Estimates, from a fitted model

# ML-estimated band gap energy [eV]
Bi2Ge3P6 is 0.69
Ga0.17TePb0.83 is 0.41
Li0.75Cu1.25ZnSnS4 is 1.76
SrSnB8S14 is 2.59
Zr0.7Ti0.3O2 is 3.78
NaInP2HBrO9 is 4.85
K2CuSnSe4 is 1.49
NaCuZrS3 is 1.51
Rb2HfCl6 (space group Fm-3m) is 5.26
AuI3 is 1.00
Yb4GaGe2Bi3S14 is 1.52
Ca3Ni2(BrO2)2 is 2.49
MnBi6Sb2Ir6O25 is 1.28
Mg0.7Ni0.3O is 4.38
La5S9P2Cl3 is 3.15
LaBe2H7Pd is 1.60